Sc<sub>6</sub>SeO<sub>12</sub> (R-3) by ML-r2SCAN → bulk modulus B<sub>0</sub> 187 GPa
Ru(10-10)/single-layer arsenene contact by ML-r²SCAN+rVV10 with HSE06 band edges (remark: this method failed a lab check) → electron barrier height 0.96 eV
MgTi<sub>2</sub>O<sub>5</sub> (Cmcm), (011) face by ML-PBEsol → specific surface energy 0.87 J/m2
Li2Tl4Fe4Cu2O15 (Amm2) by ML-r²SCAN+U → estimated bandgap energy 0.64 eV
melt-quenched amorphous SiYBO<sub>x</sub>N<sub>y</sub> (Si:Y:B = 52:41:7, O:N = 49:51) by ML-r²SCAN+rVV10 (remark: a learned potential made the glass) → E-modulus 126 GPa
K<sub>4</sub>Mg<sub>3</sub>F<sub>10</sub> (I4/mmm) by ML-r2SCAN → electron effective mass 0.58 mₑ
ScPd/ZnO(000-1) Schottky contact by ML-r2SCAN → interfacial energy σ -3.93 J/m2
RuAl(110) deposited on MgF<sub>2</sub>(110) (rutile structure) by ML-r²SCAN+rVV10 (remark: this method failed a lab check) → work of separation (WoS) 0.58 J/m2